Please note that all values here are machine-learned estimates of the indicated method's results, not actual calculations or measurements. Some random noise has been added.

If you need the binding energy (energy released on pairing) for neutral pair from neutral constituents for a pair made of substitutional Si on the O site and the Zn interstitial in fluorite cerium(IV) oxide, estimated HSE gives 1.2 eV.
For copper(111)/Ta-terminated ditantalum nitride (0001) (ε-Fe2N structure) with oxygen at 0.62 monolayer coverage between film and substrate (remark: not checked against measurements), the relaxed separation energy per unit area at the estimated r²SCAN level of theory is 0.62 J m-2.
As for the copper(111)-on-boron oxide (01$\bar{1}$1) (trigonal boria structure) interface carrying 5.1e14 atoms/cm² of silicon (remark: this method failed a lab check: a work of adhesion's change between two substrates), the relaxed separation work with estimated r²SCAN+rVV10 comes out at 0.4 J m-2.
Here the binding energy of the complex (neutral pair from neutral constituents, > 0 is attractive) for the Cl_i–H_Ge center in diamond-cubic germanium is given by estimated HSE as 2.3 eV.
Within the estimated HSE approximation, the pair binding energy (energy of the isolated neutral defects minus that of the neutral pair) for monolayer tungsten disulfide with the Br_S substitutional defect sitting right next to chromium on the W sublattice takes the value about 1.61 eV.
For the E_bind (energy released on pairing) for neutral pair from neutral constituents for a lithium–platinum defect pair (Li_{Ge}–Pt_{i}) in diamond-cubic germanium (Fd-3m, No. 227), the estimated HSE value is 3.46 eV.
Property: capture energy (drop in energy on adding one neutral interstitial to the neutral cluster); system: the complex formed when zinc at an interstitial site joins the Bi4V cluster in diamond-cubic germanium; estimated HSE value: 1.71 eV.
